Estimates, from a fitted model

ML-estimated fundamental band gap [eV]
Tb$_{4}$Ti(SO)$_{4}$ | 0.97
Sr$_{1.94}$Ba$_{0.06}$MgAs$_{2}$ | 1.58
Sn$_{0.1}$Ge$_{0.9}$P$_{3}$ | 1.21
K$_{2}$Sc$_{8}$Te$_{13}$ | 0.75
Rb$_{0.7}$Li$_{0.3}$AsO$_{3}$ | 4.88
Ni0.1Fe0.9F2 | 5.18
Sn$_{0.9}$In$_{0.1}$O$_{2}$ | 3.88
Cs$_{0.16}$Na$_{3.84}$Al$_{4}$Si$_{19}$ | 0.81
Y$_{3}$GaN$_{6}$ | 2.21
Mn0.38Ga2Ni0.62Se4 (space group I-42m) | 1.51
GaAs$_{0.99}$N$_{0.01}$ | 1.31
Cu$_{2.01}$Ag$_{0.08}$Zn$_{1.06}$Ge$_{0.95}$Se$_{4}$ | 1.35
Zn$_{0.4}$Mg$_{0.6}$Cu$_{3}$H$_{6}$Cl$_{2}$O$_{6}$ | 2.87
rhombohedral KEuI$_{3}$ (space group R3m) | 2.71
K0.99Rb0.01I | 6.05
Ba$_{0.05}$Pb$_{0.95}$Se | 0.29
P$_{6}$GeAg$_{8}$ | 0.86
monoclinic Cs$_{7}$Hf$_{4}$Te$_{8}$ (space group C2/c) | 0.77
Mg$_{0.32}$Fe$_{0.68}$O | 2.11
CsK2F3 | 10.18
Ge$_{0.7}$Cu$_{0.3}$S | 1.53
BaAg$_{2}$GeTe$_{3.84}$S$_{0.16}$ | 0.95
Cs2KEuBr6 | 2.56
Sb$_{0.25}$Bi$_{0.75}$P$_{2}$N$_{3}$TeCl$_{10}$ | 2.49